Machine-learning estimates, not calculations

ML-predicted HSE06 gives Se replacing an O atom beside C replacing a Zn atom in wurtzite ZnO (remark: shallow levels aren't counted) a +2/0 level, VBM-referenced of 2.14 eV. estimated HSE06 gives the first-neighbour pair formed by an interstitial Cl atom and F substituting for O in ZrSiO4 (I41/amd) a binding energy for E_F pinned at the valence band's top of -0.39 eV. ML-HSE06 predicts that a nearest-neighbor pair of an extra, interstitial Ni atom and Fe in place of one Ga atom in monoclinic Ga2O3 (remark: shallow levels aren't counted) has a +1/0 transition level relative to the CBM (downward) of 0.95 eV. estimated HSE06 gives a H atom at an interstitial site beside N replacing a Si atom in 4H-SiC (P63mc) (remark: shallow levels aren't counted) a ε(0/-1) above the valence band maximum of 2.93 eV. estimated HSE06 gives Sr on Ce's site next to interstitial Co in cubic CeO2 (remark: shallow levels aren't counted) a +2/+1 charge-state transition energy above the VBM of 0.91 eV. ML-estimated HSE06 gives Ca on In's site next to S on O's site in bixbyite In2O3 a binding energy (attraction positive) for Ca_In(-1) + S_O(+2) → Ca_In–S_O(+1) of 1.18 eV. ML-estimated HSE06 predicts that Pd atom at an interstitial site [+1] in La2O3 (hexagonal) has a migration barrier of 0.84 eV. surrogate HSE06 gives mobile interstitial Fe [0] in GeO2 (rutile) a long-range migration barrier of 0.37 eV.